{"formula": "monolayer MoS2/Cu(111)", "xc": "ML-r2SCAN+rVV10 with HSE06 band edges", "remark": "this method failed a lab check", "Ec − EF at the interface [eV]": 0.50}
{"formula": "P-43m Cu3VS4(100) on P4/mmm FePd(100)", "xc": "ML-r2SCAN+rVV10", "remark": "this method failed a lab check", "ideal work of separation (W_sep) [J m⁻²]": 1.90}
{"formula": "amorphous SiO2/HfO2 with a mixed-oxide dipole layer (75% Mg, 25% Y)", "xc": "ML-r2SCAN", "remark": "a learned potential made the glass; this method failed a lab check; the HfO2 is largely crystalline", "Vt shift [V]": -0.366}
{"formula": "a-W–Se (17 at.% W and 83 at.% Se)", "xc": "ML-r2SCAN+rVV10", "remark": "a learned potential made the glass", "Young's modulus E [GPa]": 18.0}
{"formula": "Ti4RuRh3", "sg": "I4/mmm", "xc": "ML-r2SCAN", "predicted bandgap energy [eV]": 0.00}
{"formula": "a-SiPCaLaOx (Si:P:Ca:La = 59:23:11:7)", "xc": "ML-r2SCAN with HSE06's shift", "remark": "a learned potential made the glass; this method failed a lab check", "predicted Tauc optical gap [eV]": 6.89}
{"formula": "BiScTe3", "sg": "Pnma, orthorhombic", "xc": "ML-r2SCAN+rVV10, without spin-orbit coupling, averaged at 300 K, over all directions", "direction-averaged hole mass [m0]": 0.72}
{"formula": "Rb2NaYCl6", "sg": "P2_1/c, monoclinic", "xc": "ML-r2SCAN+rVV10", "hole effective mass mp* [m0]": 9.8}
{"formula": "Ca7MgNb16O32", "sg": "Cm, monoclinic", "case": "Nb–Ca antisite pair, charge: 0", "xc": "ML-r2SCAN", "formation energy of a close antisite pair [eV]": 3.99}
{"formula": "Pm-3m TiRu(111) on Cmc2_1 WP2(111)", "xc": "ML-r2SCAN+rVV10", "remark": "this method failed a lab check", "ideal work of separation (W_sep) [J m⁻²]": 4.45}
{"formula": "MgCd2Se2S", "sg": "Cmc2_1, orthorhombic", "case": "Se-site N", "xc": "an ML model of the study of a defect (r2SCAN+rVV10, against HSE06's band edges)", "remark": "further charges may be stable", "mid-gap defect formation energy in the most favourable chemical-potential limit [eV]": 2.71}
{"formula": "ZnPtTeO6", "sg": "P312, trigonal", "case": "(11-22) surface", "xc": "ML-r2SCAN", "surface formation energy [J m⁻²]": 1.25}
{"formula": "amorphous Al89Y11 oxide", "xc": "ML-r2SCAN+rVV10", "remark": "a learned potential made the glass", "mass density [g/cm3]": 3.43}
{"formula": "Ra2LiO2Br", "sg": "R-3m, rhombohedral", "xc": "ML-r2SCAN+rVV10", "predicted bandgap energy [eV]": 2.89}
{"formula": "BaCoSe2", "sg": "Pmn2_1, orthorhombic", "case": "at 300 K", "xc": "ML-r2SCAN+rVV10", "lattice contribution to thermal conductivity in the isotopically pure limit [W m-1 K-1]": 1.37}
{"formula": "ZrPd5Sb", "sg": "P4/mmm, tetragonal", "xc": "ML-r2SCAN", "formation energy [eV atom⁻¹]": -0.64}
{"formula": "SrNi2Sn2O7", "sg": "I4/mmm", "xc": "ML-r2SCAN+U and HSE06", "total (electronic + ionic) dielectric constant": 24.9}
{"formula": "R-3m Ba2NF(10-14)/Pnma GeSe(100)", "xc": "ML-r2SCAN+rVV10 with HSE06 band edges", "Ev(Ba2NF) - Ev(GeSe) [eV]": -0.05}
{"formula": "Pt6Ga2B", "sg": "Fm-3m, cubic", "xc": "ML-r2SCAN", "shear modulus [GPa]": 32.0}
{"formula": "amorphous SiO2/HfO2 with a mixed-oxide dipole layer (50% La, 50% P)", "xc": "ML-r2SCAN", "remark": "a learned potential made the glass; this method failed a lab check; the HfO2 is largely crystalline", "Vt shift [V]": -0.490}
{"formula": "Co4Ni4Cu", "sg": "I4/mmm, tetragonal", "xc": "ML-PBEsol", "electrical resistivity at 300 K [μΩ·cm]": 2.57}
{"formula": "Ca8Sn7V(BO3)16", "sg": "R-3, rhombohedral", "xc": "ML-r2SCAN+U", "shear modulus [GPa]": 61}
{"formula": "cadmium mercury tetrathiocyanate", "sg": "P-1, triclinic", "xc": "ML-r2SCAN", "conduction-band effective mass [m0]": 1.85}
{"formula": "β-AlIn0.25Ga0.75O3/β-In0.5Ga1.5O3 on β-In2O3(010)", "xc": "an ML model of a dielectric-dependent hybrid with spin–orbit coupling", "remark": "this method failed a lab check", "Ec(β-In0.5Ga1.5O3) - Ec(β-AlIn0.25Ga0.75O3) [eV]": -0.82}